Estimated by a model fitted to DFT

1. monoclinic HfO2 (P21/c), Ca on Hf's site next to interstitial Mn: estimated DFT-HSE06 (remark: shallow levels aren't counted) (3+/2+) charge transition level below the CBM 4.83 eV